Approximate values: calculated results with some random noise added.

We consider the vacancy-In pair (V_Te–In_Cd) in sphalerite-type CdTe, for which the approximate HSE pairing energy for neutral pair from neutral constituents (energy cost of separating the pair) is about 0.45 eV.
Evaluating the substitutional impurity energy on the germanium site in the bulk region of Si0.5Ge0.5, referenced to the principal interface site for the Si0.5Ge0.5/Si(001) heterojunction with P on an interfacial Ge or Si site (1.69×10¹⁴ cm⁻²) (remark: the alloy is an ordered stand-in) with approximate HSE gives about 0.09 eV.
For reference, the approximate HSE06 + SOC conduction band offset ΔEc (positive if lower in MgS0.9375Te0.0625) for the junction between MgS1−xTex (x = 0.0625) and ZnxCd1−xS (x = 0.5) on a (001) GaAs substrate is about -0.8 eV.
If you need the pairing energy for neutral pair from neutral constituents (energy cost of separating the pair) for In on Ga's site next to Sc on Ga's site in wurtzite GaN (P63mc), approximate HSE gives about -0.15 eV.
Modelling the Si-S pair (Si_Hf–S_O) in monoclinic HfO2 (P2_1/c, No. 14) (remark: a level of S_O–Si_Hf may be missing) with approximate HSE, one finds that the metastable (+1/0) donor level above the valence band is 1.5 eV.
At the approximate r²SCAN level, the vacancy formation energy (Evf) for Cu-vacancy-assisted migration of Cu-site Cr in Cu (Fm-3m, No. 225, fcc) is 1.26 eV.
In the approximate r²SCAN+rVV10 with HSE06 band edges description of Cmc21 Si2N2O(010) on P41212 SiO2(101), the valence band offset ΔEv (positive if lower in SiO2) is 1.4 eV.
The approximate r²SCAN+rVV10 with HSE06 band edges prediction for the valence band offset ΔEv (positive if lower in Sb2Te2Se) of Sb2Te2Se on PtS2 (remark: this method failed a lab check: barrier for holes) is -1.57 eV.
Result for P-3m1 CaZn2P2(0001) on P213 OsSi(100), approximate r²SCAN+rVV10 with HSE06 band edges level, conduction band offset ΔEc (positive if lower in OsSi): about 0.20 eV.
Question: For a vertical Bi2Se3/phosphorene heterostructure of monolayers (remark: unreliable, as it has next to no gap), what is the conduction band offset ΔEc (positive if lower in phosphorene) in approximate r²SCAN+rVV10 with HSE06 band edges? Answer: about -1.7 eV.
